Surrogate-model predictions for materials that may not exist

We ran ML-r²SCAN on tetragonal intermetallic Y$_2$ScRh$_4$Ga$_3$ [P-4m2, no. 115] and found that its DOS at the Fermi level is 0.495 per eV per atom. When tetragonal Sr$_2$RhIr$_3$Sb$_4$ (strontium rhodium iridium antimonide) [P-4m2, no. 115] is calculated with ML-r²SCAN, the bulk modulus under hydrostatic loading is 116 GPa.